Surrogate-model predictions

| Formula | Symmetry | System | Theory | Remark | Result |
|---|---|---|---|---|---|
| wurtzite gallium nitride | - | Zn_Ga–Fe_i | estimated HSE06 | shallow levels aren't counted | transition level ε(2+/1+) measured from the VBM 0.43 eV |
| alpha-quartz silica | P3_221 | Cu_Si–Si_i | estimated HSE06 | shallow levels aren't counted | transition level ε(1+/0) measured from the VBM 3.58 eV |
| β-silicon nitride | - | C_N–Ca_Si | estimated HSE06 | shallow levels aren't counted | transition level ε(1-/2-) measured from the VBM 3.09 eV |
| 4H-silicon carbide | - | Lu_Si–Sc_Si | ML-HSE06 | shallow levels aren't counted | transition level ε(1-/2-) measured from the VBM 1.26 eV |
| diamond cubic Si | Fd-3m | N on Si's site next to interstitial Mn | surrogate HSE06 | shallow levels aren't counted | transition level ε(1+/0) measured from the VBM 0.54 eV |
| boron nitride | F-43m | C_B–F_N | estimated HSE06 | shallow levels aren't counted | transition level ε(1+/0) measured from the VBM 4.29 eV |
| monoclinic hafnium oxide | P2_1/c | Fe_i–O_i | estimated HSE06 | shallow levels aren't counted | transition level ε(3+/2+) measured from the VBM 1.35 eV |